Estimates from a network trained on simulations (not simulated directly).

Li2YBiTe4 (111) in P2/m | ML-r2SCAN+rVV10 | VBM depth below vacuum: 5.08 eV
SrMn3O4 (010) in Pmn21 | ML-DFT-r2SCAN | VBM depth below vacuum: 3.31 eV
Rb2GeAs2 in Ibam, (010) surface | ML-DFT-r2SCAN | VBM depth below vacuum: 2.68 eV
BeP2 (001) in I-42d | ML-r2SCAN+rVV10 | VBM depth below vacuum: 5.31 eV
SbSiSe (100) in Pnna | ML-r2SCAN+rVV10 | VBM depth below vacuum: 5.51 eV
CoTiO3 (11-20) in R3c | ML-DFT-r2SCAN | VBM depth below vacuum: 5.56 eV
La2ThCd3Se7O (110) in P1 | ML-r2SCAN+rVV10 | VBM depth below vacuum: 5.80 eV
Mg4CoS5 (112) in I-4 | ML-DFT-r2SCAN | VBM depth below vacuum: 5.88 eV
HgGeF6 (212) in P-1 | ML-DFT-r2SCAN | VBM depth below vacuum: 9.61 eV
RbVCl6 (101) in C2/c | ML-r2SCAN+rVV10 | VBM depth below vacuum: 7.42 eV
InAl4As5 in Cmc21, (010) surface | ML-DFT-r2SCAN | VBM depth below vacuum: 5.50 eV
Mn2Tl3Ga3Co6Se17 (-112) in P1 | ML-r2SCAN+rVV10 | VBM depth below vacuum: 5.29 eV
ZnAl2GeAs4 (110) in I-42m | ML-DFT-r2SCAN | VBM depth below vacuum: 5.38 eV
type-I clathrate Ge19Sb4I4 (110) | ML-DFT-r2SCAN | VBM depth below vacuum: 5.14 eV
BaLaNbO5 (302) in P21/c | ML-DFT-r2SCAN | VBM depth below vacuum: 5.50 eV
Ba7Al8SnS20 in C2/m, (20-1) surface | ML-r2SCAN+rVV10 | VBM depth below vacuum: 4.91 eV